{"formula": "K2TlTmTe4", "sg": "P2/m", "xc": "ML-r²SCAN+rVV10", "ΔHf [eV per atom]": -1.11}
{"formula": "Ca5AuIn4", "sg": "Pbcm", "xc": "ML-r2SCAN meta-GGA", "ΔHf [eV per atom]": -0.61}
{"formula": "(201) Sr2BN2Br surface", "sg": "Pnma", "case": "from the bulk band edges", "xc": "ML-r2SCAN meta-GGA", "ionization potential (IP) [eV]": 4.01}
{"formula": "CsMnPCl3F3", "sg": "P21", "xc": "ML-r²SCAN+U", "predicted band gap [eV]": 4.09}